Compound; Space group; System; Functional; Work function [eV]
BaSrPd2As2; P-3m1; (01-11) surface; ML-r2SCAN+rVV10; 3.45